Compound	Space group	Case	Method	Remark	Result
tetragonal AuHfNSc2	P4/mmm, no. 123	-	ML-r²SCAN	-	plasma frequency 2.96 eV
tetragonal CaMg3O4	P4/mmm, no. 123	V_O defect	ML-DD-RSH-CAM	further charges may be stable	transition level above valence band (+1/0) 5.00 eV
HfSe	P4/nmm	-	ML-r²SCAN, from the Fermi surface	-	mean plasma frequency 3.42 eV
monoclinic O16P4SbV3	Pm, no. 6	temp. 300 K	ML-r²SCAN+U	-	isotopically pure lattice thermal conductivity 3.5 W/(m K)
Er3PdAg3	C2/m	-	ML-r²SCAN	-	shear modulus 23.2 GPa
tetragonal Ta2Te	P4/nmm, no. 129	(0 0 1) slab	ML-PBEsol	-	work function 3.76 eV
Ni(111)/1L GeS	-	-	ML-r²SCAN+rVV10	-	unrelaxed work of separation 2.14 J/m²
hexagonal Ge2Rh2Y	P-6, no. 174	-	ML-r²SCAN	-	plasma frequency 3.44 eV
a-SiO2/a-HfO2 interface with Ca–Tb oxide interlayer (cation ratio 75:25)	-	-	ML-r²SCAN	a learned potential made the glass; this method failed a lab check; the HfO2 is largely crystalline	threshold shift -0.773 V
BiNiF5	Immm	-	ML-HSE06	-	predicted band gap 5.00 eV
orthorhombic Cu4S3Se	Pmn21, no. 31	(1 1 0) slab	ML-r²SCAN	-	surface energy 0.42 J/m²
Pb2SiTiO6	Cmc21	-	ML-r²SCAN, averaged at 300 K, over all directions	-	mean hole mass 1.42 mₑ
Ge52Se33W15 glass	-	-	ML-r²SCAN with HSE06's shift	a learned potential made the glass; this method failed a lab check	predicted Tauc gap 0.95 eV
rhombohedral Al8RhY2	R-3m, no. 166	-	ML-r²SCAN	-	phonon-limited resistivity at 300 K 20.8 μΩ cm
amorphous Hf0.7Nb0.3O1.31N0.56 on monolayer MoTe2	-	-	ML-r²SCAN with hybrid band edges	a learned potential made the glass; this method failed a lab check	electron barrier 0.51 eV
tetragonal Ag2Ir2Sr	I4/mmm, no. 139	-	ML-r²SCAN	-	plasma frequency 3.77 eV